{"formula": "silicon germanium phosphorus zirconium oxide glass (Si0.56Ge0.25P0.12Zr0.07O2.06)", "xc": "ML-r2SCAN meta-GGA", "remark": "a learned potential made the glass", "static dielectric constant": 4.9}
{"formula": "CuAlS2", "sg": "P-4m2", "case": "Al on Cu's site", "xc": "ML-r2SCAN with HSE06 band edges", "remark": "further charges may be stable", "transition level above valence band (+1/0) [eV]": 1.9}
{"formula": "orthorhombic scandium orthoniobate (ScNbO4)", "sg": "Pnc2", "case": "W substitutional on Nb, Δμ at the growth limit of lowest defect ΔHf", "xc": "ML-r2SCAN with HSE06 band edges", "remark": "further charges may be stable", "formation energy with Fermi level in mid gap [eV]": -1.3}
{"formula": "trigonal B3F2FeO6Si2", "sg": "P-3m1", "xc": "ML-r2SCAN meta-GGA", "electronic permittivity": 2.8}
{"formula": "P63/m PrBr3(10-10) on Pm-3m BaSnO3(100)", "xc": "ML-r2SCAN+rVV10 with HSE06 band edges", "remark": "4f levels left out", "valence offset (film less substrate) [eV]": -0.4}
{"formula": "rhombohedral O6ScTb3", "sg": "R-3", "case": "neutral vacant Sc site, Sc-rich limit", "xc": "ML-r2SCAN meta-GGA", "formation energy [eV]": 14.4}
{"formula": "monoclinic Bi3Pb", "sg": "C2/m", "case": "(11-3) slab", "xc": "ML-r2SCAN meta-GGA", "adsorption energy of OOH by r2SCAN [eV]": 3.8}
{"formula": "tetragonal C13H14N2O4", "sg": "I-4m2", "xc": "ML-r2SCAN+rVV10", "formation energy [eV/atom]": -0.3}
{"formula": "monoclinic AgO5SbTi", "sg": "C2/c", "xc": "ML-r2SCAN meta-GGA", "shear modulus [GPa]": 44}
{"formula": "V(110) on In2O3(01−12) (corundum structure)", "xc": "ML-r2SCAN+rVV10 with HSE06 band edges", "electron barrier [eV]": -0.7}
{"formula": "tetragonal B2O7SiSr2", "sg": "P-421m", "case": "Fe substitutional on B", "xc": "an ML model of the study of a defect (r2SCAN, against HSE06's band edges, with one trapped carrier's self-interaction removed)", "remark": "further charges may be stable", "defect's formation energy in mid-gap, under the growth that favours it [eV]": 0.5}
{"formula": "zirconium titanium aluminum hafnium oxide glass (Zr0.82Ti0.11Al0.04Hf0.03O1.98)", "xc": "ML-r2SCAN meta-GGA", "remark": "a learned potential made the glass", "static dielectric constant": 24}